Estimates, from a fitted model

ML-estimated band gap [electron-volts]
YBaCsTe3 | 2.3
Tl2SiS3 | 2.4
KCl0.07Br0.93 | 7.1
Ta0.81CoSb0.98N0.02 | 0.59
Nd2Si3Ag6Sn3Se15 | 1.5
Ag3NbS3.81Se0.19 [P-43m] | 2.4
TlF0.9I0.1 [P4/nmm] | 3.3
Ca3P2 | 1.7
TiZnY2O6 | 3.6
SmS0.03N0.97 | 1.4
NiC2(ON)2 | 3.4
Ga2Er3LiSe8 | 2.1
In0.8Si0.2Te0.25Se0.75 | 1.3
Ga0.8In0.2Se | 1.9
Co0.08Si0.92C | 2.6
YAlO2.25Se0.75 [Pnma] | 3.8
Mg3Sn2Te5 | 0.9
La2Ge2S9I | 2.7
Sn3SbO4F3 | 3.1
NaSbAl2O5 | 4.2
YK3Ge2O7 | 5.1
Rb2Mg0.5Ca0.5Ta2Se11 | 1.5
Cu2Ca0.64Cd0.36SnS4 | 1.5
CsDyZn0.99Hg0.01S3 | 3.3